Surrogate-model predictions

ZrSiO4 in I41/amd, Sr on Si's site next to a vacancy of Si
functional: ML-predicted HSE06
binding energy (positive if bound) for Sr_Si′′ + V_Si^× -> (Sr_Si–V_Si)′′: 1.97 eV

c-In2O3, tungsten substituting for indium neighboring tungsten substituting for indium (W_In–W_In)
functional: estimated HSE06
binding energy (positive if bound) for Fermi level at the host's own trapped hole's level: -2.49 eV

InGaZnO4 in P2/m, tungsten substituting for indium neighboring fluorine substituting for oxygen (W_In–F_O), ordered alloy
functional: ML-HSE06
remark: shallow levels aren't counted
(+3/+2) CTL below the CBM: 0.65 eV

monoclinic ZrO2 in P2_1/c, cobalt at an interstitial site neighboring aluminum substituting for zirconium (Co_i–Al_Zr)
functional: estimated HSE06
remark: shallow levels aren't counted
(+2/+1) CTL above the VBM: 1.56 eV

alpha-quartz SiO2 in P3_221, magnesium substituting for silicon neighboring silver substituting for silicon (Mg_Si–Ag_Si)
functional: ML-estimated HSE06
remark: shallow levels aren't counted
(−3/−4) CTL above the VBM: 4.81 eV

zircon-type HfSiO4, fluorine at an interstitial site neighboring tantalum substituting for hafnium (F_i–Ta_Hf)
functional: surrogate HSE06
binding energy (positive if bound) for Ta_Hf^× + F_i′ -> (Ta_Hf–F_i)′: 0.22 eV

Si, nitrogen at an interstitial site neighboring zinc on a lattice site (N_i–Zn_Si)
functional: ML-HSE06
remark: shallow levels aren't counted
(+1/0) CTL above the VBM: 0.28 eV

MgO in Fm-3m, B on Mg's site next to Ca on Mg's site
functional: surrogate HSE06
binding energy (positive if bound) for B_Mg^• + Ca_Mg^× -> (B_Mg–Ca_Mg)^•: 0.41 eV

3C-SiC, gallium substituting for carbon neighboring gold substituting for carbon (Ga_C–Au_C)
functional: ML-predicted HSE06
remark: shallow levels aren't counted
(+1/0) CTL above the VBM: 0.73 eV

Si2N2O in Cmc21, C on O's site next to P on Si's site
functional: ML-HSE06
binding energy (positive if bound) for neutral defects: 4.36 eV

AlN in P63mc, Ti migration by the interstitial mechanism, wurtzite, charge +4
functional: ML-estimated r2SCAN
migration barrier: 2.03 eV

ordered Hf0.5Zr0.5O2 in Pc, titanium substituting for hafnium neighboring calcium substituting for hafnium (Ti_Hf–Ca_Hf), ordered alloy
functional: ML-HSE06
remark: shallow levels aren't counted
(−3/−4) CTL above the VBM: 5.43 eV

HfO2 in Pca21, Co migration by the interstitial mechanism, polar orthorhombic, charge -1
functional: ML-estimated HSE06
migration barrier: 1.07 eV

ordered zinc-blende In0.5Ga0.5As, Pd_i diffusion, q=+2
functional: ML-HSE06
migration barrier: 0.55 eV

InP, iron at an interstitial site neighboring magnesium substituting for indium (Fe_i–Mg_In)
functional: surrogate HSE06
binding energy (positive if bound) for neutral defects: 1.54 eV

rhombohedral LiTaO3, Cd_i diffusion, q=+2
functional: estimated r2SCAN
migration barrier: 1.76 eV